ML estimates (not simulated directly).

We ran an ML model of a learned potential on amorphous As19Sb44Te37 and found that its density is 5.94 g/cm^3.
When S0.62Ge0.27Sb0.11 glass is calculated with an ML model of a learned potential, the density is 3.12 g/cm^3.
We ran an ML model of a learned potential on silicon aluminum strontium oxynitride glass (Si0.55Al0.28Sr0.17O1.495N0.13) and found that its density is 2.87 g/cm^3.
We ran an ML model of a learned potential on amorphous Si25Sb9Te53Se13 and found that its density is 4.39 g/cm^3.
We ran an ML model of a learned potential on magnesium silicon oxynitride glass (Mg0.64Si0.36O0.939N0.281) and found that its density is 2.83 g/cm^3.
When amorphous Si68La32 oxide is calculated with an ML model of a learned potential, the density is 3.63 g/cm^3.
When Se0.5As0.25Te0.14Sb0.11 glass is calculated with an ML model of a learned potential, the density is 4.75 g/cm^3.
When amorphous Ga34Ge13Si9Te37Se7 is calculated with an ML model of a learned potential, the density is 4.86 g/cm^3.
When Se0.64Ge0.14Te0.13Si0.05Ga0.04 glass is calculated with an ML model of a learned potential, the density is 4.17 g/cm^3.
When Se0.36Te0.35Ga0.17As0.12 glass is calculated with an ML model of a learned potential, the density is 4.98 g/cm^3.
When amorphous Ge31S69 is calculated with an ML model of a learned potential, the density is 2.34 g/cm^3.
We ran an ML model of a learned potential on amorphous Ge8Si7Te68S17 and found that its density is 4.81 g/cm^3.
We ran an ML model of a learned potential on Se0.63Ge0.34Ga0.03 glass and found that its density is 4.23 g/cm^3.
We ran an ML model of a learned potential on gallium lanthanum tungsten oxynitride glass (Ga0.56La0.23W0.21O1.167N0.432) and found that its density is 5.43 g/cm^3.
When Se0.63As0.32Si0.05 glass is calculated with an ML model of a learned potential, the density is 4.05 g/cm^3.
When Mg0.66Al0.22Si0.12Ox glass is calculated with an ML model of a learned potential, the density is 2.86 g/cm^3.